These calculated values have been blurred a little, so none is exact

Ca on Hf's site next to Si on Hf's site in m-HfO2 was studied in approximate HSE06 (remark: the host may rearrange around Ca_Hf–Si_Hf(+1); a lower state of Ca_Hf–Si_Hf(+1) may be missing; the host may rearrange around Ca_Hf(0)), where its binding energy of the +1 complex equals 1.19 eV.